Predictions of a model fitted to DFT for real and hypothetical materials.

* Cu (111)–ML MoSi2N4 interface: ML-r²SCAN+rVV10 unrelaxed work of separation 0.44 J/m²
* La6PN4 (Cmcm, no. 63), (1 1 0) face: ML-r²SCAN surface energy 0.83 J/m²